Machine-learning estimates for real and hypothetical materials.

With ML-r²SCAN+rVV10, we obtain for Hf3Zn2Sb4 (hafnium zinc antimonide) (C2/m) a product of bulk resistivity and mean free path (ρ0λ) along the optimal axis of 19.4 ×10⁻¹⁶ Ω m². Calculations on Ca2IrIn3 intermetallic (P63/mmc) with ML-r²SCAN yield a product of bulk resistivity and mean free path (ρ0λ) along the optimal axis of 18.2 ×10⁻¹⁶ Ω m². Calculations on Sc2PdSn intermetallic (P21/m) with ML-r²SCAN yield a product of bulk resistivity and mean free path (ρ0λ) along the optimal axis of 39.3 ×10⁻¹⁶ Ω m². With ML-r²SCAN, we obtain for ordered Mg0.5Zn0.5Ni (I4/mmm) a product of bulk resistivity and mean free path (ρ0λ) along the optimal axis of 6.66 ×10⁻¹⁶ Ω m². With ML-r²SCAN, we obtain for Ca3WInAs5 (calcium tungsten indium arsenide) (Pm) a product of bulk resistivity and mean free path (ρ0λ) along the optimal axis of 42.3 ×10⁻¹⁶ Ω m². With ML-r²SCAN, we obtain for Ca3Au2P (calcium gold phosphide) (P4/mmm) a product of bulk resistivity and mean free path (ρ0λ) along the optimal axis of 14.1 ×10⁻¹⁶ Ω m². Calculations on Eu2GaRuO6 (europium gallium ruthenium oxide) (I4/mmm) with ML-r²SCAN+U yield a product of bulk resistivity and mean free path (ρ0λ) along the optimal axis of 34.6 ×10⁻¹⁶ Ω m². With ML-r²SCAN, we obtain for ZnNi2B5 (zinc nickel boride) (Immm) a product of bulk resistivity and mean free path (ρ0λ) along the optimal axis of 11.1 ×10⁻¹⁶ Ω m². Calculations on ZrNbGe (I4/mmm) with ML-r²SCAN yield a product of bulk resistivity and mean free path (ρ0λ) along the optimal axis of 13.6 ×10⁻¹⁶ Ω m². With ML-r²SCAN, we obtain for Ta3Mn2VS6O3 (Cm) a product of bulk resistivity and mean free path (ρ0λ) along the optimal axis of 58.7 ×10⁻¹⁶ Ω m². With ML-r²SCAN, we obtain for V2FeGa intermetallic (I4/mmm) a product of bulk resistivity and mean free path (ρ0λ) along the optimal axis of 15.7 ×10⁻¹⁶ Ω m². With ML-r²SCAN, we obtain for La2Pt3Ga5 intermetallic (Ibam) a product of bulk resistivity and mean free path (ρ0λ) along the optimal axis of 21.8 ×10⁻¹⁶ Ω m².